# Predictions of a model fitted to DFT (not simulated directly)

Ga8Cu6Ru7Pt8 (Fmmm, No. 69) by ML-r²SCAN → mean linear CTE at 300 K 10.4 ppm/K
ScCoAg3 (I4mm, No. 107) by ML-r²SCAN → B_0 101 GPa